Neural-network predictions for real and hypothetical materials.

When a MgCu$_2$Lu(0001) slab in P6$_3$/mmc is calculated with ML-r²SCAN, the H$_2$O adsorption energy (r2SCAN) is -0.97 eV. When HgP$_2$ in P4$_3$2$_1$2 is calculated with ML-GW (G₀W₀@r²SCAN), the estimated energy gap is 1.84 eV.